Within ML-r2SCAN+rVV10, a film of As2Te3(201) on MgGeO3(110) (remark: this method failed a lab check) is found to have a W_sep of 0.30 J m⁻².
a film of BaGeO3(001) on CuInS2(110) was studied in ML-r2SCAN+rVV10 (remark: this method failed a lab check), where its W_sep equals 0.73 J m⁻².
Within ML-r2SCAN+rVV10, Cmcm Y3Ge4(001) on R-3 YI3(0001) (remark: this method failed a lab check) is found to have a W_sep of 0.48 J m⁻².
Within ML-r2SCAN+rVV10, a film of Rb2Se(111) on Se(10-10) (remark: this method failed a lab check) is found to have a W_sep of 0.28 J m⁻².